Estimates only: a machine-learned model predicted what each named method would give, and no value below is a calculation or measurement. Some random noise has been added.

Within the ML-estimated HSE06 approximation, the neutral complex binding energy for the 1NN complex of one Cr atom in an interstitial position with Cd at a site normally held by Ge in rutile GeO2 takes the value about 5.0 eV.
For the first-neighbour pair formed by a single Ta interstitial and H substituting for P in zinc-blende GaP, the neutral-pair binding energy expected from ML-estimated HSE06 is 3.1 eV.
Note on one vanadium atom in place of a host Zr atom next to an extra Na atom between lattice sites in ZrO2: association energy (energy released on pairing, with all species neutral) with ML-estimated HSE06 is about 1.71 eV.
Q: What is the ML-estimated HSE06 pair binding energy (neutral charge states, negative if unbound) for the nearest-neighbour configuration of Ti at a site normally held by Sc and the Re-on-Sc substitution in Sc2O3? A: about 0.6 eV.
The ML-estimated HSE06 prediction for the neutral complex binding energy of vanadium at an interstitial site with the Ni-on-Mo substitution as its nearest neighbour in MoS2 (P63/mmc) is 4.5 eV.
The ML-estimated HSE06 functional places the binding energy (separated minus paired, all defects neutral) for the nearest-neighbour pair of the P_O substitutional defect and the Mo_i defect in ZrSiO4 at about 4.9 eV.
We report the ML-estimated HSE06 neutral-pair binding energy (positive when the pair is more stable than its separate neutral parts) for a defect pair in SrTiO3 (I4/mcm) with one Ni atom in an interstitial position next to an interstitial Ag atom as 0.7 eV.
The pair binding energy (neutral charge states, negative if unbound) obtained with ML-estimated HSE06 for a single Na atom replacing Zr paired with a single N atom replacing O at nearest-neighbour distance in ZrSiO4 (I41/amd) is 1.4 eV.
We report the ML-estimated HSE06 binding energy (separated minus paired, all defects neutral) for a complex of one Si atom in place of a host Ga atom and the Al interstitial at nearest-neighbour separation in GaN as about 0.3 eV.
Question: For a defect pair in monoclinic HfO2 with an extra Na atom between lattice sites next to interstitial Li, what is the neutral complex binding energy in ML-estimated HSE06? Answer: 1.0 eV.
We consider Bi substituting for S directly beside the Cl_S substitutional defect in MoS2 (P63/mmc), for which the ML-estimated HSE06 binding energy (energy released when two neutral defects form a neutral pair) is 1.2 eV.
The neutral complex binding energy obtained with ML-estimated HSE06 for a single Bi atom replacing W with one Ni atom adsorbed on the sheet as its nearest neighbour in monolayer WSe2 is 2.47 eV.
With the ML-estimated HSE06 functional, the binding energy (cost of moving the two defects far apart, all species neutral) for the nearest-neighbour configuration of a single Si atom replacing O and Pt at an interstitial site in bixbyite Y2O3 works out to about 5.3 eV.
For reference, the ML-estimated HSE06 pairwise binding energy for monolayer MoTe2 with a single Ti adatom sitting right next to Mn at a site normally held by Te (remark: all defects neutral) is 0.81 eV.
For reference, the ML-estimated HSE06 binding energy (drop in energy from two distant neutral defects to one neutral pair) for the nearest-neighbour configuration of a vacancy left by a missing P atom and Ca at a site normally held by Ga in zinc-blende GaP is 3.4 eV.
